| compound | method | remark | per-atom formation energy [eV per atom] |
|---|---|---|---|
| a-Si0.62Ti0.38O1.66N0.23 | ML-r2SCAN | a learned potential made the glass | -2.69 |